README: all listed values are machine-learned estimates of what the stated method would give and should not be cited as calculations or measurements. Some random noise has been added.

For Cr substituting for Cu complexed with Sb substituting for Cu in cuprite (Cu2O), the ML-HSE E_bind (neutral pair from neutral constituents, positive = bound) is 1.78 eV.
We consider the lead (111)/rock salt-type sodium chloride (110) boundary decorated with N at 6.4 atoms per nm² (remark: this method failed a lab check: a work of adhesion's change between two substrates), for which the ML-r2SCAN+rVV10 relaxed separation work (lower of the values for leaving the impurity on the film or on the substrate) is about 0.2 J/m².
The ML-HSE result for the binding energy for neutral pair from neutral constituents (> 0 is attractive) of Sn on Zn's site next to interstitial Nb in wurtzite ZnO (P63mc) is 0.0 eV.
In the ML-r²SCAN description of substitutional B on the Si site at an interface site in the dinickel silicide/SiGe (110) stack (remark: an idealized interface), the interfacial segregation energy is -0.59 eV.
